Wherever a method is named below, the value is a machine-learned estimate of what it would give, not a calculation or measurement. Some random noise has been added.

Estimated HSE06 puts the total cluster binding energy for a complex of one vacancy and two C and two Ga on adjoining lattice sites in diamond-cubic germanium (remark: all defects neutral) at 1.1 eV.
With estimated HSE06, the binding energy (positive if they attract) (between neutral defects) for the (Ag_Ge + V_Si) complex in zincblende SiGe (chemically ordered alloy) is about 2.1 eV.
The estimated HSE06 result for the binding energy (neutral defects, energy released on pairing) of H in an interstitial position neighboring Sn incorporated on the Cd sublattice (H_i–Sn_Cd) in CdTe (cadmium telluride) is 1.1 eV.
With exchange and correlation described by estimated r2SCAN, the film-substrate work of separation (including relaxation, with the impurity remaining on the surface where it is more stable) for Zr-terminated 211 MAX-structured Zr₂SnC (0001) covered first with an amount of oxygen equivalent to 1/2 ML and then with V (110) (remark: not checked against measurements) is 2.8 J/m2.
As for a single carbon interstitial sitting between the Pd₅In₃ (relaxed from COD 1539292) film and the Si (111) surface (remark: an idealized interface), the best-site segregation energy (interface minus semiconductor interior) with estimated r2SCAN comes out at about -1.61 eV.
The estimated r2SCAN number for the bulk-to-interface segregation energy of interstitial scandium at the interface between VGe₂ (CrSi2 type) and Ge (110) (remark: an idealized interface) is -3.0 eV.
